ML estimates for known or invented materials

[ML-r2SCAN with HSE06's shift] amorphous Ta62Pb38 oxide (remark: a learned potential made the glass; this method failed a lab check): predicted optical band gap (Tauc) = 4.1 eV
[ML-r2SCAN with HSE06's shift] a-B–Si–P–Li–O (15.8 at.% B, 12 at.% Si, 4.9 at.% P, 4.9 at.% Li and 62.4 at.% O) (remark: a learned potential made the glass; this method failed a lab check): predicted optical band gap (Tauc) = 7.7 eV
[ML-r2SCAN with HSE06's shift] a-Si–B–O–N (33.8 at.% Si, 7.4 at.% B, 18.8 at.% O and 40 at.% N) (remark: a learned potential made the glass; this method failed a lab check): predicted optical band gap (Tauc) = 4.7 eV
[ML-r2SCAN with HSE06's shift] a-Sr–Sc–O (43.3 at.% Sr, 5.4 at.% Sc and 51.3 at.% O) (remark: a learned potential made the glass; this method failed a lab check): predicted optical band gap (Tauc) = 3.9 eV